Estimated by a model fitted to DFT

formula  functional  remark  work of interfacial separation [J/m^2]
CuCl(110) (F-43m) covered by Zn2PN3(100) (Cmc21)  surrogate r2SCAN+rVV10  -  0.3
P6/mmm AlB2(0001) on I-42d AgAlS2(103)  surrogate r2SCAN+rVV10  this method failed a lab check: work of separation  1